Estimated by a model fitted to DFT

According to surrogate HSE06, the In_Sn-Na_Sn complex in rutile SnO2 has a binding energy (positive if they attract) (between neutral defects) of 1.17 eV. At the estimated HSE06 level, Cl on O's site next to Re on Ga's site in beta-Ga2O3 (space group C2/m) shows a binding energy for Cl_O(+1) + Re_Ga(+1) → Cl_O–Re_Ga(+2) of -0.61 eV.